amorphous Ag54Se46 by ML-r2SCAN meta-GGA (remark: a learned potential made the glass) → static dielectric constant 20.6
Cu2Al2TeS3 in C2, no. 5 by ML-r2SCAN meta-GGA → mean lattice thermal conductivity with one isotope of each element at 300 K by the Boltzmann equation in r2SCAN 5.5 W/(m K)
FeGa2O2(PO4) in C2, no. 5, (201) surface by ML-r2SCAN meta-GGA → ionization potential 5.04 eV
CoTaO4 in P2/c, neutral O vacancy, O-rich by ML-r2SCAN meta-GGA → formation energy 3.78 eV
YScTe2Se2 in P21/c, neutral Se vacancy, Se-rich by ML-r2SCAN meta-GGA → formation energy 1.95 eV
ScIr2In (210) surface in Fm-3m, no. 225 by ML-r2SCAN meta-GGA → work function 3.95 eV
ZrO2 covered by crystalline PdZr, with 7 interfacial O atoms per nm² by ML-r2SCAN meta-GGA (remark: a learned potential made the glass) → unrelaxed work of separation 4.04 J/m²
Ag2Sn (01-11) surface in P-3m1, no. 164 by ML-r²SCAN+rVV10 → surface energy 0.74 J/m²
CrPS3 in Pnma by ML-r²SCAN+rVV10 (remark: without LO-TO splitting) → highest zone-center phonon frequency 496 cm⁻¹
Al2O3 covered by Zr3Sb by ML-r2SCAN meta-GGA (remark: a learned potential made the glass; this method failed a lab check) → effective work function 3.69 eV
Ni2ZrH2 in I4/mmm, (114) surface by ML-RPBE → adsorption energy of N by RPBE -0.96 eV
Cmcm Ta3N5(110) on C2/m Zn2V2O7(021) by ML-r²SCAN+rVV10 with HSE06 band edges → valence offset (film less substrate) 1.82 eV
amorphous Al43Fe33Si15B9 oxide by ML-r²SCAN+rVV10 (remark: a learned potential made the glass) → density 3.44 g/cm³
Y2Ag7O2IBr7Cl in I4mm, no. 107 by ML-r2SCAN meta-GGA → bulk modulus 41.3 GPa
a-As33Ge28Se5Te34 by ML-r²SCAN+D3 (remark: a learned potential made the glass) → formation energy 0.07 eV/atom
Ta2O(SO4)2 (001) surface in P41212, no. 92, from the bulk band edges by ML-HSE06 hybrid DFT → ionization potential 8.29 eV
CsPuO(AsO4) in C2/c, no. 15 by ML-r2SCAN meta-GGA → mean electron effective mass 4.6 electron masses
YAg2InO4 in P-3m1, no. 164 by ML-HSE06 hybrid DFT → electronic permittivity 4.40
ZnInAsSe in R3m, no. 160, magnesium at an interstitial site by an ML model of the study of a defect (r²SCAN+rVV10, against HSE06's band edges) (remark: further charges may be stable) → defect's formation energy in mid-gap, under the growth that favours it 1.30 eV
Mo5Ga2C4 (20-21) surface in P63/mmc, no. 194 by ML-r2SCAN meta-GGA → surface energy 1.97 J/m²
P21/m V2O5(001) on Pbcn Mo2C(101) by ML-r²SCAN+rVV10 (remark: this method failed a lab check) → work of separation 2.84 J/m²
orthorhombic Sr3GeO(100) on a cubic GaAs(110) substrate by ML-r²SCAN+rVV10 (remark: this method failed a lab check) → work of separation 1.16 J/m²
BaAl2Se4 in I422, no. 97 by ML-HSE06 hybrid DFT → electronic permittivity 4.71
Os(0001) on NaCl(110) (rock salt structure) by ML-r²SCAN+rVV10 (remark: this method failed a lab check) → work of separation 0.60 J/m²
scandium orthoborate in P-1, no. 2, silicon at the boron position by an ML model of the study of a defect (r²SCAN, against HSE06's band edges) (remark: further charges may be stable) → defect's formation energy in mid-gap, under the growth that favours it 0.86 eV
PtTe/1L-ZrSe2 contact by ML-r²SCAN+rVV10 with HSE06 band edges (remark: this method failed a lab check) → electron barrier 0.24 eV
PdSi on 6H-SiC(0001) by ML-r²SCAN with HSE06 band edges (remark: this method failed a lab check) → electron barrier 1.40 eV
a-S46Sb6Si12Te36 by an ML model of a learned potential → density 3.75 g/cm³
iridium in Fm-3m, no. 225, isolated Se solute atom by ML-r2SCAN meta-GGA → heat of solution from its element 2.83 eV
GaP0.6875Sb0.3125/AlAs0.5Sb0.5 interface, strained to InP (001) by ML-HSE06 + SOC (remark: this method failed a lab check) → electron barrier from the first layer into the second 0.30 eV
CaYZnSbO6 (010) surface in Pc, no. 7, from the bulk band edges by ML-r²SCAN+rVV10 → ionization potential 6.97 eV
La8CoIrPt2 in P2/m by ML-r2SCAN meta-GGA → formation energy -0.59 eV per atom